C11H10N2O4 (P-1, triclinic)
functional: ML-r²SCAN+rVV10
remark: without LO-TO splitting
highest zone-center phonon: 3269 cm-1

Pd6Mo5Co12Cr10Mn3 (P2/m, monoclinic)
functional: ML-r2SCAN
remark: without LO-TO splitting
highest zone-center phonon: 311 cm-1

Sr(V3)F (P-6m2)
functional: ML-PBE0
remark: without LO-TO splitting
highest zone-center phonon: 363 cm-1

MoSn2O6 (C2/c, monoclinic)
functional: ML-r²SCAN+U+rVV10
remark: without LO-TO splitting
highest zone-center phonon: 818 cm-1

PuScRa2O6 (Fm-3m, cubic)
functional: ML-r²SCANh
remark: without LO-TO splitting
highest zone-center phonon: 680 cm-1

Sr3In4N3O15 (R3)
functional: ML-r²SCAN0
remark: without LO-TO splitting
highest zone-center phonon: 1226 cm-1

In2CrCoF8 (P-6)
functional: ML-r²SCAN+U+rVV10
remark: without LO-TO splitting
highest zone-center phonon: 551 cm-1

VNaSe2F2 (P2_1, monoclinic)
functional: ML-PBEsol+U
remark: without LO-TO splitting
highest zone-center phonon: 527 cm-1

Mg2NiBN3 (P63/mmc)
functional: ML-r2SCAN
remark: without LO-TO splitting
highest zone-center phonon: 1905 cm-1

Ti(CuF4)2 (C2/m)
functional: ML-r²SCAN+U+rVV10
remark: without LO-TO splitting
highest zone-center phonon: 655 cm-1

Mg2(O2)Cl2 (P-3m1)
functional: ML-r²SCAN+rVV10
remark: without LO-TO splitting
highest zone-center phonon: 814 cm-1

NbAlCdO5 (C2/c, monoclinic)
functional: ML-r2SCAN
remark: without LO-TO splitting
highest zone-center phonon: 910 cm-1

CaBiAsO6 (P-31c)
functional: ML-r2SCAN
remark: without LO-TO splitting
highest zone-center phonon: 674 cm-1

In2AlAsS6 (P4_12_12, tetragonal)
functional: ML-r²SCAN+rVV10
remark: without LO-TO splitting
highest zone-center phonon: 439 cm-1

Hf4O5N2 (I4cm, tetragonal)
functional: ML-r2SCAN
remark: without LO-TO splitting
highest zone-center phonon: 806 cm-1

LiB3P2S2 (P-4m2, tetragonal)
functional: ML-HSE06
remark: without LO-TO splitting
highest zone-center phonon: 824 cm-1

LiAl(NH2)4 (P21)
functional: ML-r²SCAN+rVV10
remark: without LO-TO splitting
highest zone-center phonon: 3690 cm-1

NaNbO3 (sodium niobium oxide) (P4/mbm, tetragonal)
functional: ML-r2SCAN
remark: without LO-TO splitting
highest zone-center phonon: 858 cm-1

AlFeZnO4 (Imma, orthorhombic)
functional: ML-r²SCAN+U
remark: without LO-TO splitting
highest zone-center phonon: 713 cm-1

YHg2SbO6 (P4_2nm, tetragonal)
functional: ML-r2SCAN
remark: without LO-TO splitting
highest zone-center phonon: 702 cm-1

CoI2O6 (Pbcn, orthorhombic)
functional: ML-r²SCAN+U
remark: without LO-TO splitting
highest zone-center phonon: 805 cm-1

RuGe4P4 (P1, triclinic)
functional: ML-r2SCAN
remark: without LO-TO splitting
highest zone-center phonon: 423 cm-1

URhRbS3 (Cmcm, orthorhombic)
functional: ML-r2SCAN
remark: without LO-TO splitting
highest zone-center phonon: 345 cm-1

Sr2NiB2O6 (P-3m1, trigonal)
functional: ML-r2SCAN
remark: without LO-TO splitting
highest zone-center phonon: 1270 cm-1

PaAgSrS4 (Imma, orthorhombic)
functional: ML-r²SCAN+rVV10
remark: without LO-TO splitting
highest zone-center phonon: 355 cm-1

Bi2(HPO3)3 (P63/m)
functional: ML-r2SCAN
remark: without LO-TO splitting
highest zone-center phonon: 2490 cm-1

Al2YGdO6 (Pmn2_1, orthorhombic)
functional: ML-HSE06
remark: without LO-TO splitting
highest zone-center phonon: 750 cm-1

Bi5Te3Se2I5 (P2_1/c, monoclinic)
functional: ML-r²SCAN+rVV10
remark: without LO-TO splitting
highest zone-center phonon: 186 cm-1

ZnBaCl4 (C2/c, monoclinic)
functional: ML-r²SCAN+rVV10
remark: without LO-TO splitting
highest zone-center phonon: 307 cm-1

NaNbN2 (P2/c)
functional: ML-r2SCAN
remark: without LO-TO splitting
highest zone-center phonon: 752 cm-1

RaGeTeO6 (P-6c2, hexagonal)
functional: ML-r2SCAN
remark: without LO-TO splitting
highest zone-center phonon: 720 cm-1

V8C3N2 (P-6m2, hexagonal)
functional: ML-r2SCAN
remark: without LO-TO splitting
highest zone-center phonon: 731 cm-1